1. HfMn(SeO4)2 (space group R-3): ML-r2SCAN+U and HSE06 electronic permittivity 3.26
2. Y<sub>3</sub>Ir on a-HfO<sub>2</sub>, interfacial oxygen 2 nm⁻²: ML-DFT-r2SCAN (remark: a learned potential made the glass) unrelaxed work of separation 3.65 J/m²